{"compound": "BiCdAlTe3", "space_group": "Cm", "system": "interstitial H, in the growth that favours it most", "method": "ML-r²SCAN+rVV10 with HSE06 band edges", "remark": "further charges may be stable", "formation energy for E_F in the middle of the band gap [eV]": 1.24}
{"compound": "LiHg2GaS4", "space_group": "I-42m", "system": "interstitial H, in the growth that favours it most", "method": "ML-r²SCAN+rVV10 with HSE06 band edges", "remark": "further charges may be stable", "formation energy for E_F in the middle of the band gap [eV]": 0.72}
{"compound": "C15H11Cl2NO2", "space_group": "P-1", "system": "O vacancy, in the growth that favours it most", "method": "ML-r²SCAN+rVV10 with HSE06 band edges", "remark": "further charges may be stable", "formation energy for E_F in the middle of the band gap [eV]": 0.96}
{"compound": "LiAg2AsS4", "space_group": "I-42m", "system": "Si on Ag's site, in the growth that favours it most", "method": "ML-r²SCAN with HSE06 band edges", "remark": "further charges may be stable", "formation energy for E_F in the middle of the band gap [eV]": 2.42}